ML estimates for possibly hypothetical materials:

We ran ML-r²SCAN+rVV10 on trigonal CsAgTl$_{2}$Br$_{8}$ (P$\bar{3}$) and found that its distance to the next valence band is 0.007 eV.

When KLa5P2O13 (C2/m) is calculated with ML-r2SCAN meta-GGA, the distance to the next valence band is 0.007 eV.

We ran ML-r2SCAN meta-GGA on K2SeO3 (P-3m1) and found that its distance to the next valence band is 0.011 eV.

When tetragonal ZnInGaS$_{4}$ (I$\bar{4}$) is calculated with ML-r²SCAN+rVV10, the distance to the next valence band is 0.000 eV.

When orthorhombic K$_{5}$Au$_{3}$N$_{2}$ (Pbam) is calculated with ML-r²SCAN+rVV10, the distance to the next valence band is 0.002 eV.

When tetragonal InP$_{2}$S$_{6}$ (P4$_{2}$/m) is calculated with ML-r2SCAN meta-GGA, the distance to the next valence band is 0.005 eV.

We ran ML-r2SCAN meta-GGA on Sr7CaPt2O12 (Pnma) and found that its distance to the next valence band is 0.003 eV.

When gamma-Sr$_{2}$GeSe$_{4}$ is calculated with ML-r²SCAN+rVV10, the distance to the next valence band is 0.006 eV.

We ran ML-r2SCAN meta-GGA on Er3PtGeS7 (P-4m2) and found that its distance to the next valence band is 0.004 eV.

We ran ML-r2SCAN meta-GGA on Sc4SiO8 (C2/m) and found that its distance to the next valence band is 0.167 eV.

When orthorhombic La$_{4}$O$_{4}$S$_{3}$ (Amm2) is calculated with ML-r2SCAN meta-GGA, the distance to the next valence band is 0.086 eV.

We ran ML-r²SCAN+rVV10 on monoclinic AcBr$_{8}$ (C2/c) and found that its distance to the next valence band is 0.031 eV.